glassy SiAlBHfOxNy (Si:Al:B:Hf = 42:30:20:8, O:N = 23:77) was studied in ML-r²SCAN+rVV10 (remark: a learned potential made the glass), where its tensile modulus equals 196 GPa.
Within ML-r²SCAN+rVV10, glassy Te₀.₄₄Pb₀.₃₁Al₀.₁₇Ge₀.₀₈O₁.₆₀₅ (remark: a learned potential made the glass) is found to have a tensile modulus of 39.4 GPa.